Machine-learning estimates (not first-principles results):

We ran ML-r2SCAN on Ir and La on each other's sites in Ca2LaIr (Amm2) (charge: 0) and found that its formation energy of a close antisite pair is 3.50 eV.

When a single Cu ↔ Sb site swap in Ba1 Cu1 Sb1 (P63/mmc) (charge: 0) is calculated with ML-r²SCAN+rVV10, the formation energy of a close antisite pair is 2.52 eV.

We ran ML-r2SCAN on a single Nb ↔ Ra site swap in Nb2 O7 Ra2 (Cmc21) (charge: 0) and found that its formation energy of a close antisite pair is 4.34 eV.

When N and O on each other's sites in Si4ON3 (Pm-3m) (charge: 0) is calculated with ML-r2SCAN, the formation energy of a close antisite pair is -0.63 eV.

When a single Mn ↔ Fe site swap in Fe1 In2 Mn1 O6 (P21/c) (charge: 0) is calculated with ML-r2SCAN, the formation energy of a close antisite pair is 0.18 eV.

We ran ML-r2SCAN on a single Sn ↔ Pd site swap in Pd1 Sn1 (Pm-3m) (charge: 0) and found that its formation energy of a close antisite pair is 1.32 eV.

When a single Pt ↔ Ga site swap in Ga1 Nb1 Pt6 (P4/mmm) (charge: 0) is calculated with ML-r2SCAN, the formation energy of a close antisite pair is 0.89 eV.

When a single Ga ↔ Cu site swap in Cu3 Ga1 Zr1 (P21/m) (charge: 0) is calculated with ML-r2SCAN, the formation energy of a close antisite pair is 0.35 eV.

When a single Bi ↔ Al site swap in Al4 Bi2 S9 (P21/m) (charge: 0) is calculated with ML-r²SCAN+rVV10, the formation energy of a close antisite pair is 1.87 eV.

We ran ML-r²SCAN+U on a single Co ↔ Mn site swap in Co1 La2 Mn1 O6 (R-3) (charge: 0) and found that its formation energy of a close antisite pair is 1.10 eV.

We ran ML-r2SCAN on a single Sb ↔ In site swap in In2 Sb1 Se1 (P3m1) (charge: 0) and found that its formation energy of a close antisite pair is 0.85 eV.

When a single Sr ↔ Ru site swap in Ca1 O4 Ru1 Sr1 (I4mm) (charge: 0) is calculated with ML-r2SCAN, the formation energy of a close antisite pair is 4.20 eV.

We ran ML-r²SCAN+rVV10 on a single As ↔ S site swap in As1 S2 Se2 (C2/m) (charge: 0) and found that its formation energy of a close antisite pair is 0.87 eV.

We ran ML-r2SCAN on a single Ni ↔ Ti site swap in Ni1 P1 Ti1 (Pnma) (charge: 0) and found that its formation energy of a close antisite pair is 2.30 eV.

We ran ML-r²SCAN+rVV10 on a single Ra ↔ S site swap in Ag2 Ra1 S2 (I41/amd) (charge: 0) and found that its formation energy of a close antisite pair is 5.71 eV.

When a single Ag ↔ Ca site swap in Ag6 Ca1 La3 Pd2 (Cm) (charge: 0) is calculated with ML-r2SCAN, the formation energy of a close antisite pair is 0.83 eV.